## platinum monogermanide (001)/cesium chloride (110) Schottky contact
ML-r2SCAN+rVV10 with HSE06 band edges results
remark: this method failed a lab check
φ_Bn: 3.16 eV

## rhodium (110)/germanium selenide (001) Schottky contact
ML-r2SCAN+rVV10 with HSE06 band edges results
remark: this method failed a lab check
φ_Bn: 0.84 eV

## I41md NbP(101) on I4/mmm Sr2ZnN2(110)
ML-r2SCAN+rVV10 with HSE06 band edges results
remark: this method failed a lab check
φ_Bn: 0.08 eV

## technetium (10-11)/indium niobate (010) Schottky contact
ML-r2SCAN+rVV10 with HSE06 band edges results
remark: this method failed a lab check
φ_Bn: 0.91 eV

## zirconium disilicide (021)/potassium azide (100) Schottky contact
ML-r2SCAN+rVV10 with HSE06 band edges results
remark: this method failed a lab check
φ_Bn: 2.64 eV

## palladium ditelluride (0001)/Zr3GeO8 (103) Schottky contact
ML-r2SCAN+rVV10 with HSE06 band edges results
remark: this method failed a lab check
φ_Bn: 2.60 eV

## P4/mmm NbIr(101) on R-3c Al2O3(01-12)
ML-r2SCAN+rVV10 with HSE06 band edges results
remark: this method failed a lab check
φ_Bn: 3.75 eV

## Pnma PtSi(100) on P21 HfZrO4(10-2) [ferroelectric hafnia (210)]
ML-r2SCAN+rVV10 with HSE06 band edges results
remark: this method failed a lab check
φ_Bn: 1.85 eV

## platinum (100)/arsenic trisulfide (010) Schottky contact
ML-r2SCAN+rVV10 with HSE06 band edges results
remark: this method failed a lab check
φ_Bn: 1.58 eV

## TbHg (100)/MgO2H2 (0001) Schottky contact
ML-r2SCAN+rVV10 with HSE06 band edges results
remark: this method failed a lab check; 4f levels left out
φ_Bn: 0.92 eV

## Ta4AlC3 (0001)/orthorhombic perovskite barium titanate (100) Schottky contact
ML-r2SCAN+rVV10 with HSE06 band edges results
remark: this method failed a lab check
φ_Bn: 0.26 eV

## titanium hydride (101)/Ba4As2O (001) Schottky contact
ML-r2SCAN+rVV10 with HSE06 band edges results
remark: this method failed a lab check
φ_Bn: 0.09 eV

## silver (111)/Rb2PtC2 (11-20) Schottky contact
ML-r2SCAN+rVV10 with HSE06 band edges results
remark: this method failed a lab check
φ_Bn: 0.79 eV

## BaAg2 (011)/Bi2TeO6 (010) Schottky contact
ML-r2SCAN+rVV10 with HSE06 band edges results
remark: this method failed a lab check
φ_Bn: 0.27 eV

## ruthenium aluminide (111)/ZrCoBi (110) Schottky contact
ML-r2SCAN+rVV10 with HSE06 band edges results
remark: this method failed a lab check
φ_Bn: 0.51 eV

## gold (100)/TaVO5 (100) Schottky contact
ML-r2SCAN+rVV10 with HSE06 band edges results
remark: this method failed a lab check
φ_Bn: 0.02 eV

## Pm-3m NbRh3(110) on P-3m1 BaMg2As2(0001)
ML-r2SCAN+rVV10 with HSE06 band edges results
remark: this method failed a lab check
φ_Bn: 0.50 eV

## trinickel boride (011)/hexagonal gallium nitride (10-10) Schottky contact, coincidence cell 2
ML-r2SCAN+rVV10 with HSE06 band edges results
remark: this method failed a lab check
φ_Bn: 1.29 eV

## P-3m1 Sb2Te(0001) on P-3m1 Nd2O2Se(01-11)
ML-r2SCAN+rVV10 with HSE06 band edges results
remark: this method failed a lab check; 4f levels left out
φ_Bn: 2.10 eV

## Fm-3m TbTe(100) on R-3m LaCuO2(01-12)
ML-r2SCAN+rVV10 with HSE06 band edges results
remark: this method failed a lab check; 4f levels left out
φ_Bn: 0.64 eV

## yttrium tetraboride (100)/Ba2ZnBi2 (010) Schottky contact
ML-r2SCAN+rVV10 with HSE06 band edges results
remark: this method failed a lab check
φ_Bn: 0.22 eV

## nickel arsenide (10-10)/chromium germanium telluride (0001) Schottky contact
ML-r2SCAN+rVV10 with HSE06 band edges results
remark: this method failed a lab check
φ_Bn: 0.37 eV

## chrome carbide (001)/ceria (111) Schottky contact
ML-r2SCAN+rVV10 with HSE06 band edges results
remark: this method failed a lab check
φ_Bn: 0.75 eV

## diyttrium carbide (10-14)/Sr3SiO (010) Schottky contact
ML-r2SCAN+rVV10 with HSE06 band edges results
remark: this method failed a lab check
φ_Bn: 0.48 eV

## silver (111)/rhombohedral indium monoselenide (0001) Schottky contact, coincidence cell 2
ML-r2SCAN+rVV10 with HSE06 band edges results
remark: this method failed a lab check
φ_Bn: -0.28 eV

## Cu3Al (100)/lanthanum oxyorthosilicate (100) Schottky contact
ML-r2SCAN+rVV10 with HSE06 band edges results
remark: this method failed a lab check
φ_Bn: 2.55 eV

## silver (100)/Ga2AsP (001) [zincblende (100)] Schottky contact
ML-r2SCAN+rVV10 with HSE06 band edges results
remark: this method failed a lab check
φ_Bn: 1.24 eV

## P-3m1 PdTe2(0001) on R-3m Bi2Te3(0001)
ML-r2SCAN+rVV10 with HSE06 band edges results
remark: this method failed a lab check
φ_Bn: -0.49 eV

## diyttrium carbide (0001)/iridium triarsenide (110) Schottky contact, coincidence cell 3
ML-r2SCAN+rVV10 with HSE06 band edges results
remark: this method failed a lab check
φ_Bn: 1.04 eV

## Ti2AlC (0001)/indium nitride (10-10) Schottky contact
ML-r2SCAN+rVV10 with HSE06 band edges results
remark: this method failed a lab check
φ_Bn: -0.73 eV

## Nb5Se4 (110)/gallium fluoride (10-14) Schottky contact
ML-r2SCAN+rVV10 with HSE06 band edges results
remark: this method failed a lab check
φ_Bn: 1.00 eV

## Cu3Al (001)/calcium oxide (100) Schottky contact
ML-r2SCAN+rVV10 with HSE06 band edges results
remark: this method failed a lab check
φ_Bn: 2.19 eV